K3NbSe4 (Pnma), titanium on the niobium site, in the growth environment that most promotes this defect
functional: ML-r²SCAN+rVV10 with HSE06 band edges
remark: further charges may be stable
defect formation energy E^f for a mid-gap Fermi level: -0.1 eV

Rb5Nd4Si4O16F (I-4), hydrogen interstitial, in the growth environment that most promotes this defect
functional: ML-r²SCAN with HSE06 band edges
remark: further charges may be stable
defect formation energy E^f for a mid-gap Fermi level: 1.2 eV

Sb2S3 (Pnma), tin on the antimony site, in the growth environment that most promotes this defect
functional: ML-r²SCAN+rVV10 with HSE06 band edges
remark: further charges may be stable
defect formation energy E^f for a mid-gap Fermi level: 0.3 eV

Cs4(H2Se2O7)2·H2O (C2/c), cesium self-interstitial, in the growth environment that most promotes this defect
functional: ML-r²SCAN with HSE06 band edges
remark: further charges may be stable
defect formation energy E^f for a mid-gap Fermi level: 1.2 eV

Mg2TiO4 (Fd-3m), magnesium monovacancy, in the growth environment that most promotes this defect
functional: ML-r²SCAN with HSE06 band edges
remark: further charges may be stable
defect formation energy E^f for a mid-gap Fermi level: 1.8 eV

hexagonal β-CuSCN, fluorine on the sulfur site
functional: an ML model of the study of a defect (r²SCAN, against HSE06's band edges)
remark: further charges may be stable
defect formation energy (DFE) with EF at the center of the band gap, under defect-favoring growth conditions: 1.0 eV

ordered Hg0.5Cd0.5S (Pna21), ruthenium interstitial, in the growth environment that most promotes this defect
functional: ML-r²SCAN+rVV10 with HSE06 band edges
remark: further charges may be stable
defect formation energy E^f for a mid-gap Fermi level: 2.3 eV

Sr2TiO4 (I4/mmm), molybdenum on the titanium site
functional: an ML model of the study of a defect (r²SCAN, against HSE06's band edges)
remark: further charges may be stable
defect formation energy (DFE) with EF at the center of the band gap, under defect-favoring growth conditions: -1.6 eV

Ge3O4 (P42/mbc), fluorine on the oxygen site, in the growth environment that most promotes this defect
functional: ML-r²SCAN with HSE06 band edges
remark: further charges may be stable
defect formation energy E^f for a mid-gap Fermi level: 1.0 eV

CaThO3 (Pnma), iridium on the thorium site
functional: an ML model of the study of a defect (r²SCAN, against HSE06's band edges)
remark: further charges may be stable
defect formation energy (DFE) with EF at the center of the band gap, under defect-favoring growth conditions: 1.9 eV

BaMg5As4 (P-3m1), lanthanum on the barium site, in the growth environment that most promotes this defect
functional: ML-r²SCAN with HSE06 band edges
remark: further charges may be stable
defect formation energy E^f for a mid-gap Fermi level: -0.4 eV

Ag2CdSnSeS3 (Cm), Pr on Ag's site
functional: an ML model of the study of a defect (r²SCAN+rVV10, against HSE06's band edges)
remark: further charges may be stable
defect formation energy (DFE) with EF at the center of the band gap, under defect-favoring growth conditions: 2.1 eV